Throughout this document, values are a machine-learned model's estimates of what the named functional would produce, not calculations or measurements. Some random noise has been added.

For the interstitial trapping energy (energy before capture minus energy after, neutral charge states throughout) for an extra Pd atom between lattice sites bound to the dopant-decorated vacancy Sn2V in diamond cubic Si (Fd-3m), the ML-hybrid DFT (HSE06) value is 2.4 eV.
Note that the ML-hybrid DFT (HSE06) capture energy (drop in energy on adding one neutral interstitial to the neutral cluster) for an extra Cr atom between lattice sites bound to a cluster of one As substituted next to a vacancy in diamond-cubic Ge is 3.7 eV.
In ML-hybrid DFT (HSE06), the binding energy (positive if they attract) (between neutral defects) associated with a Ni–Ag defect pair (Ni_{Ge}–Ag_{i}) in diamond-cubic Ge (#227) is about 1.37 eV.
For the Ag_i defect added to a cluster of four Be substituted next to a vacancy in diamond-cubic Ge, the trap binding energy (last interstitial only, all species neutral, positive if trapped) at the ML-hybrid DFT (HSE06) level of theory is 2.9 eV.
[ML-hybrid DFT (HSE06)] The complex binding energy (neutral pair from neutral constituents, positive = bound) for an interstitial vanadium atom complexed with F on a lattice site in Si is 2.76 eV.
The ML-hybrid DFT (HSE06) interstitial trapping energy (energy before capture minus energy after, neutral charge states throughout) for a single Si2V defect in Ge with an interstitial Na atom attached is 1.3 eV.
If you need the incremental interstitial binding energy for the complex formed when the B interstitial joins the P2V complex in diamond cubic Si (Fd-3m) (remark: all defects neutral), ML-hybrid DFT (HSE06) gives 5.65 eV.
Note on the Ag(Si)–P(Ge) complex in zinc-blende SiGe (F-43m, cubic, an ordered alloy): binding energy (positive = bound) for neutral pair from neutral constituents with ML-hybrid DFT (HSE06) is 1.9 eV.
Result for the Zr-W pair (Zr_Ge–W_i) in diamond-cubic germanium (Fd-3m), ML-hybrid DFT (HSE06) level, binding energy Eb for neutral pair from neutral constituents (positive if bound): 1.87 eV.
We consider the Zr–As complex (Zr_{Ge}–As_{Ge}) in zinc blende Si0.5Ge0.5 (an ordered alloy), for which the ML-hybrid DFT (HSE06) pairing energy for neutral defects (energy released on pairing) is about 0.86 eV.
Question: For the vacancy-centred SP3V cluster in diamond-cubic germanium (Fd-3m) (remark: all defects neutral), what is the total cluster binding energy in ML-hybrid DFT (HSE06)? Answer: about 6.27 eV.
The ML-hybrid DFT (HSE06) result for the Eb for neutral pair from neutral constituents (isolated defects minus complex) of Sc on Ge's site next to interstitial Na in zinc-blende SiGe (F-43m, an ordered alloy) is 1.7 eV.
ML-hybrid DFT (HSE06) predicts the pair binding energy (neutral pair from neutral constituents, isolated defects minus complex) for B on Ge's site next to interstitial Ta in diamond-cubic Ge (Fd-3m) to be 1.4 eV.
For the Pt-W pair (Pt_Si–W_i) in zinc-blende Si0.5Ge0.5 (F-43m, ordered alloy structure), the binding energy of the complex for neutral defects (isolated defects minus complex) at the ML-hybrid DFT (HSE06) level of theory is 1.63 eV.
Our ML-hybrid DFT (HSE06) estimate of the complex binding energy for neutral defects (> 0 is attractive) for a defect pair of a substitutional ruthenium impurity and the vanadium interstitial in Si is 1.9 eV.
The ML-hybrid DFT (HSE06) result for the total association energy (energy released when the vacancy and all dopants come together, all species neutral) of a vacancy with three Se on neighbouring lattice sites in Ge is 6.4 eV.
According to ML-hybrid DFT (HSE06), the binding energy (energy cost of separating the pair) for neutral pair from neutral constituents for the complex formed by an interstitial silver atom and an interstitial cobalt atom ($\mathrm{Ag_{i}}$–$\mathrm{Co_{i}}$) in silicon-I equals 0.9 eV.
